# Estimates from a network trained on simulations for possibly hypothetical materials (not simulated directly)

Calculations on the interface of In0.75Ga0.25As0.4375P0.5625 with InxGa1−xAs (x = 0.875), pseudomorphic on In0.8125Ga0.1875As(110) with ML-HSE06+SOC (remark: this method failed a lab check) yield a hole barrier from In0.75Ga0.25As0.4375P0.5625 into In0.875Ga0.125As of -0.16 eV.
Calculations on amorphous Te-Si-Na-O (cation ratio Te:Si:Na = 61:23:16) with ML-r2SCAN+rVV10 (remark: a learned potential made the glass) yield a mass density (ρ) of 4.64 g/cc.
Calculations on the interface of β-Al0.5In0.25Ga1.25O3 with β-(AlxGa1−x)2O3 (x = 0.25), pseudomorphic on β-Al0.5Ga1.5O3(010) with an ML model of a dielectric-dependent hybrid+SOC (remark: this method failed a lab check) yield an electron barrier from β-Al0.5In0.25Ga1.25O3 into β-Al0.5Ga1.5O3 of 0.29 eV.
With ML-HSE06, we obtain for lithium substituting for zinc (Li_{Zn}) in kesterite Ag2ZnSnTe4 (remark: further charges may be stable) a (0/-) CTL above the VBM of 0.04 eV.
With ML-r2SCAN+rVV10, we obtain for the Ba5AsO6 (131) surface (C2/m, No. 12) a work function φ of 2.11 eV.
Calculations on amorphous Sn59Zn24Zr9In8 oxide with ML-r2SCAN (remark: a learned potential made the glass) yield a dielectric constant κ (static) of 15.5.
With ML-r2SCAN+rVV10, we obtain for cubic perovskite potassium magnesium hydride (110) on cubic antiperovskite K3OI(100) (remark: this method failed a lab check) an ideal work of separation (W_sep) of 0.75 J/m2.
Calculations on the Sr2Ca5Sn3S10 (201) surface (C2, No. 5) with ML-r2SCAN+rVV10 yield a VBM depth below vacuum of 4.45 eV.
Calculations on the interface of GaAs1−xPx (x = 0.4375) with InxAl1−xP (x = 0.625), pseudomorphic on AlP(001) with ML-HSE06+SOC (remark: this method failed a lab check) yield an electron barrier from GaAs0.5625P0.4375 into In0.625Al0.375P of -0.37 eV.
Calculations on the PtCoO2/α-Ga2O3(0001) interface with ML-r2SCAN with HSE06 band edges (remark: this method failed a lab check) yield a ΦBn of 3.01 eV.
With ML-r2SCAN, we obtain for MnCoSc4Se8 (Ima2) (at 300 K) a κL (isotopically pure) of 2.49 W m-1 K-1.
With ML-HSE06, we obtain for the SrZrV3P2O13 (013) surface (I222, No. 23) (from the bulk band edges) a VBM depth below vacuum of 5.42 eV.
With ML-r2SCAN, we obtain for Ba5NpTi2H4O11 (P-1) an electron effective mass of 17.5 m0.
With ML-r2SCAN+rVV10, we obtain for amorphous C55Si26N19 at 2.732 g/cm³ (remark: a learned potential made the glass) a tensile modulus of 263 GPa.
With ML-r2SCAN, we obtain for Li3Sc3HfSe8 (R-3m, No. 166) (remark: without LO-TO splitting) a highest optical phonon frequency at Γ of 310 cm-1.
Calculations on YIrPdGa2 (P4/nmm, No. 129) with ML-r2SCAN yield a rigidity modulus of 29.6 GPa.
With ML-HSE06, we obtain for the CaLaGa3O7 (001) surface (P2_1, No. 4) (from the bulk band edges) a VBM depth below vacuum of 7.49 eV.
Calculations on Sb3Ag on amorphous HfO2 with ML-r2SCAN (remark: a learned potential made the glass) yield a work of separation W_sep without relaxation of 0.31 J/m2.
Calculations on the interface of Al0.25Ga0.75As0.0625Sb0.9375 with In0.3125Al0.6875As0.25Sb0.75, pseudomorphic on GaSb(110) with ML-HSE06+SOC (remark: this method failed a lab check) yield an electron barrier from Al0.25Ga0.75As0.0625Sb0.9375 into In0.3125Al0.6875As0.25Sb0.75 of 0.23 eV.
With ML-r2SCAN+rVV10, we obtain for amorphous Si63V22B15 oxide (remark: a learned potential made the glass) an energy of formation from the elements of -2.84 eV per atom.
With ML-r2SCAN+rVV10, we obtain for the P2S (010) surface (Cmcm, No. 63) a VBM depth below vacuum of 5.08 eV.
Calculations on bismuth oxychloride monolayer on a ruthenium dioxide (110) electrode with ML-r2SCAN+rVV10 yield an ideal work of separation (unrelaxed) of 0.43 J/m2.
Calculations on amorphous Ti-Ta-Sc-O (cation ratio Ti:Ta:Sc = 50:38:12) with ML-r2SCAN (remark: a learned potential made the glass) yield a dielectric constant κ (static) of 23.8.
With ML-HSE06, we obtain for Ta8O13(SO4)8 (R-3, No. 148) a predicted electronic band gap of 3.99 eV.